Estimated by a model fitted to DFT

Task: estimate the estimated HSE result for the Zr_Y-Fe_i complex in cubic yttrium oxide (space group Ia-3, #206) (remark: shallow levels aren't counted).
Answer: (+/0) CTL below the CBM 0.69 eV